Surrogate-model predictions

According to surrogate HSE06, a defect pair of a N vacancy and vanadium in an interstitial position in GaN (remark: shallow levels aren't counted) has a transition level above valence band (+1/0) of 2.56 eV.
According to ML-estimated HSE06, Na substituting for Hf paired with an O atom at an interstitial site in o-HfO2 (space group Pca21) (remark: shallow levels aren't counted) has a transition level below conduction band (+1/0) of 4.93 eV.
According to ML-predicted r2SCAN, the 0 state of mobile interstitial Sc in Si (space group Fd-3m) (diamond-cubic) has a hopping barrier for long-range diffusion of 2 eV.
According to ML-estimated HSE06, Cu on Zn's site next to Ta on Zn's site in zinc-blende ZnS has a binding energy in the neutral charge state of 2.59 eV.
According to ML-HSE06, the B_Ge-Sr_Ge pair in SiGe, ordered as zinc blende (the real alloy is random) (remark: shallow levels aren't counted) has a +1/0 thermodynamic level (from VBM) of 0.16 eV.
At the ML-estimated HSE06 level, interstitial vanadium adjacent to a native Ti interstitial in rutile (TiO2) (remark: shallow levels aren't counted) shows a (+6/+7) thermodynamic transition level above the valence band edge of 1.76 eV.
According to surrogate HSE06, the nearest-neighbour configuration of O at a site normally held by Si and one F atom in an interstitial position in quartz (SiO2) (space group P3221) has a binding energy (Fermi level at the conduction band's bottom) of -0.71 eV.
At the surrogate HSE06 level, Sn replacing a C atom next to an O_i interstitial in 4H-SiC shows an energy gain upon Sn_C(0) + O_i(-2) → Sn_C–O_i(-2) of 0.45 eV.
According to surrogate HSE06, the Ga_Ge-Cr_i pair in diamond-cubic Ge (space group Fd-3m) (remark: shallow levels aren't counted) has a location of ε(+1/0) above the valence band edge of 0.41 eV.
According to surrogate HSE06, As interstitial [+3] in ZrO2 (tetragonal) has a rate-limiting migration barrier of 1.91 eV.
At the surrogate HSE06 level, the N_O-Na_Al complex in corundum (Al2O3) shows a defect-pair binding energy for N_O(+1) + Na_Al(-1) → N_O–Na_Al(0) of 2.43 eV.
At the estimated HSE06 level, one Ga atom in an interstitial position adjacent to the V_O defect in InGaZnO4 (space group P2/m) (an ordered alloy) shows a binding energy of the pair in charge state +1 of 1.33 eV.
According to estimated HSE06, a complex of F in place of one O atom and S on the O site in Hf0.5Zr0.5O2 in hafnia's polar orthorhombic form, with Hf and Zr in alternate (001) planes has a binding energy at E_F = the host's own trapped hole's level of -1.01 eV.
At the ML-estimated HSE06 level, the Cr interstitial and O on the N sublattice side by side in β-Si3N4 (remark: shallow levels aren't counted) shows a +2/+1 thermodynamic level (from VBM) of 2.16 eV.
At the estimated HSE06 level, N occupying one O site and one Al atom in place of a host Zn atom on neighbouring sites in wurtzite ZnO shows a binding energy (positive if they attract) (Al_Zn(+1) + N_O(-1) → Al_Zn–N_O(0)) of 0.85 eV.
At the ML-predicted HSE06 level, Ga on the B sublattice in the first coordination shell of one Ta atom in place of a host B atom in BN (space group F-43m) (remark: shallow levels aren't counted) shows an energy of the -1/-2 transition below the conduction band bottom of 0.24 eV.